Li in Ti at 650 K | ML-r²SCAN | GB segregation free energy -0.16 eV
I dissolved in Co (hcp) at 750 K | ML-r²SCAN | GB segregation free energy -1.14 eV
I solute in Ta at 900 K | ML-r²SCAN | GB segregation free energy -1.20 eV
Be solute in Cu at 700 K | ML-r²SCAN | GB segregation free energy -0.40 eV
Tl in Cu at 750 K | ML-r²SCAN | GB segregation free energy -0.73 eV
Sr solute in Ag at 550 K | ML-r²SCAN | GB segregation free energy -0.92 eV
P solute in Mo at 450 K | ML-r²SCAN | GB segregation free energy -1.84 eV
Mg solute in Cu at 900 K | ML-r²SCAN | GB segregation free energy -0.44 eV
Tl solute in Ag at 750 K | ML-r²SCAN | GB segregation free energy -0.23 eV
Mn in Ag at 600 K | ML-r²SCAN | GB segregation free energy -0.01 eV
P solute in Cu at 900 K | ML-r²SCAN | GB segregation free energy -0.83 eV
Pb in Pt at 550 K | ML-r²SCAN | GB segregation free energy -0.59 eV
Mg solute in Pt at 850 K | ML-r²SCAN | GB segregation free energy 0.05 eV
F in Cu at 400 K | ML-r²SCAN | GB segregation free energy -1.01 eV
Hf dissolved in Co (hcp) at 450 K | ML-r²SCAN | GB segregation free energy -0.69 eV
I solute in Ta at 600 K | ML-r²SCAN | GB segregation free energy -1.24 eV